ML-DFT-r2SCAN predicts that K4Si23 in Cm has a predicted band gap of 0.10 eV.
ML-r²SCAN+rVV10 gives a-Ta2O5-SiO2-SrO (30.9 mol% SiO2 and 6.5 mol% SrO, balance Ta2O5) (remark: a learned potential made the glass) a Young's modulus of 83 GPa.
an ML model of a learned potential predicts that a-Ge75Sb14Al11 has a density of 4.89 g/cm³.
ML-DFT-r2SCAN gives the (111) face of RbSr2Ta3O10 in P4/mmm (from the bulk band edges) an ionization energy of 5.76 eV.